## KTaxSb1−xO3 (x = 0.25)/Ba0.5Sr0.5Hf0.75Ti0.25O3 heterostructure on SrTiO3(001)
an ML model of a dielectric-dependent hybrid with spin–orbit coupling results
remark: this method failed a lab check
hole barrier from the first layer into the second: -0.6 eV

## Ba0.5Ca0.5Zr0.25Sn0.75O3/CaSnO3 heterostructure on LaScO3(001)
an ML model of a dielectric-dependent hybrid with spin–orbit coupling results
remark: this method failed a lab check
hole barrier from the first layer into the second: 0.0 eV

## KxNa1−xTaO3 (x = 0.5)/LaGaO3 heterostructure on NaSbO3(001)
an ML model of a dielectric-dependent hybrid with spin–orbit coupling results
remark: this method failed a lab check
hole barrier from the first layer into the second: -0.2 eV

## SrxCa1−xHfO3 (x = 0.5)/BaxCa1−xTiO3 (x = 0.5) heterostructure on SrHfO3(001)
an ML model of a dielectric-dependent hybrid with spin–orbit coupling results
remark: this method failed a lab check
hole barrier from the first layer into the second: -0.9 eV

## β-Ga2O3/β-AlxIn1−xGaO3 (x = 0.5) heterostructure on β-Al1.5In0.25Ga0.25O3(001)
an ML model of a dielectric-dependent hybrid with spin–orbit coupling results
remark: this method failed a lab check
hole barrier from the first layer into the second: -0.3 eV

## β-Al0.75In0.25GaO3/β-Al0.5In0.25Ga1.25O3 on β-Al0.5Ga1.5O3(010)
an ML model of a dielectric-dependent hybrid with spin–orbit coupling results
remark: this method failed a lab check
hole barrier from the first layer into the second: -0.1 eV

## β-(InxGa1−x)2O3 (x = 0.125)/β-(AlxIn1−x)2O3 (x = 0.75) heterostructure on β-In0.5Ga1.5O3(010)
an ML model of a dielectric-dependent hybrid with spin–orbit coupling results
remark: this method failed a lab check
hole barrier from the first layer into the second: 0.2 eV

## SrZrxHf1−xO3 (x = 0.25)/Ba0.5Ca0.5Sn0.75Ti0.25O3 heterostructure on KTaO3(001)
an ML model of a dielectric-dependent hybrid with spin–orbit coupling results
remark: this method failed a lab check
hole barrier from the first layer into the second: 0.0 eV

## BiGaxSc1−xO3 (x = 0.75)/LaGaO3 heterostructure on K0.5Ag0.5NbO3(001)
an ML model of a dielectric-dependent hybrid with spin–orbit coupling results
remark: this method failed a lab check
hole barrier from the first layer into the second: 0.9 eV

## β-Al0.25In0.25Ga1.5O3/β-(InxGa1−x)2O3 (x = 0.125) heterostructure on β-Al0.25Ga1.75O3(010)
an ML model of a dielectric-dependent hybrid with spin–orbit coupling results
remark: this method failed a lab check
hole barrier from the first layer into the second: 0.0 eV

## β-(InxGa1−x)2O3 (x = 0.125)/β-AlGaO3 heterostructure on β-Al0.25Ga1.75O3(001)
an ML model of a dielectric-dependent hybrid with spin–orbit coupling results
remark: this method failed a lab check
hole barrier from the first layer into the second: 0.1 eV

## CaSnxTi1−xO3 (x = 0.5)/CaTiO3 heterostructure on PbSnO3(001)
an ML model of a dielectric-dependent hybrid with spin–orbit coupling results
remark: this method failed a lab check
hole barrier from the first layer into the second: -0.5 eV